Surrogate-model predictions

Crystal, Space group, Case, Method, Remark, Result
polar orthorhombic HfO2, -, complex of a V_O vacancy and a Na atom at an interstitial site, ML-estimated HSE06, shallow levels aren't counted, transition level above valence band (-1/-3) 5.82 eV
Pt, Fm-3m, "vacancy-mediated Au_Pt (V_Pt partner), fcc", ML-predicted r2SCAN, -, migration enthalpy 1.47 eV
wurtzite ZnO, -, H interstitial with charge -1, estimated r2SCAN, -, hopping barrier for long-range diffusion 1.03 eV
ZrSiO4, I41/amd, "Cl_O with a neighbouring V_O in charge state +3, zircon-type", surrogate HSE06, -, migration barrier 2.69 eV
4H-SiC, -, nearest-neighbour configuration of the Ti-on-Si substitution and substitutional Be on the C site, ML-HSE06, -, complex binding energy with E_F at the conduction band's bottom 0.22 eV
alpha-GaN, -, 1NN complex of one Fe atom in an interstitial position with an extra Cl atom between lattice sites, surrogate HSE06, shallow levels aren't counted, transition level above valence band (+2/+1) 1.62 eV
zinc-blende ZnS, F-43m, N_S-Sr_Zn complex, ML-HSE06, shallow levels aren't counted, ε(0/-1) − E_V 0.48 eV
α-quartz SiO2, -, one Be atom in an interstitial position directly beside the Ge-on-Si substitution, ML-HSE06, shallow levels aren't counted, transition level above valence band (+1/0) 4.68 eV
silicon, -, Co_i defect immediately neighbouring the Si interstitial, ML-predicted HSE06, -, "energy lowering upon pairing, Co_i(0) + Si_i(0) → Co_i–Si_i(0) 1.56 eV"
monoclinic ZrO2, -, Si-on-O substitution and one O atom in an interstitial position on neighbouring sites, estimated HSE06, -, complex binding energy for total charge +4 4.29 eV
"crystalline InGaZnO4, with Ga and Zn ordered in rows", -, Ag_Ga-N_O pair, surrogate HSE06, -, energy released by the reaction Ag_Ga(-1) + N_O(+4) → Ag_Ga–N_O(+3) 3.2 eV
wurtzite BeO, -, Si substituting for Be beside B on the Be site, ML-predicted HSE06, -, binding energy for E_F pinned at the conduction band's bottom -0.93 eV
bulk 2H-MoS2, -, K atom occupying a Mo site paired with La substituting for Mo, estimated HSE06, -, defect-pair binding energy for K_Mo(0) + La_Mo(-1) → K_Mo–La_Mo(-1) 1.12 eV
TiO2, P42/mnm, "Mn interstitial with charge +2, rutile", ML-estimated r2SCAN, -, rate-limiting migration barrier 0.85 eV
SiGe, F-43m, "diffusing C interstitials carrying total charge -2, ordered zinc-blende", ML-estimated HSE06, -, migration barrier 0.84 eV
rock-salt MgO, -, interstitially diffusing Sn with charge 0, surrogate HSE06, -, diffusion barrier 0.85 eV